Surrogate-model predictions:

Calculations on In3Al2N5 [R3m] with ML-DFT-r2SCAN (remark: without LO-TO splitting) yield a top zone-centre optical mode of 748 cm-1.
Calculations on Ce6O11 [P1] with ML-r2SCAN+U (remark: without LO-TO splitting) yield a top zone-centre optical mode of 573 cm-1.
Calculations on MnCrAg4S2O12 [R3] with ML-r2SCAN+U (remark: without LO-TO splitting) yield a top zone-centre optical mode of 1024 cm-1.
With ML-DFT-r2SCAN, we obtain for YbMgTa2B4W2 [I4/mmm] (remark: without LO-TO splitting) a top zone-centre optical mode of 699 cm-1.
With ML-DFT-r2SCAN, we obtain for La3YAl4SiO14 [P-1] (remark: without LO-TO splitting) a top zone-centre optical mode of 953 cm-1.
With ML-DFT-r2SCAN, we obtain for KPO2N2H4 [P43212] (remark: without LO-TO splitting) a top zone-centre optical mode of 3540 cm-1.
Calculations on Fe2O(PO4) [C2/c] with ML-r2SCAN+U (remark: without LO-TO splitting) yield a top zone-centre optical mode of 1062 cm-1.
Calculations on Bi2Sc2O7 [Fd-3m] with ML-r2SCAN+U (remark: without LO-TO splitting) yield a top zone-centre optical mode of 615 cm-1.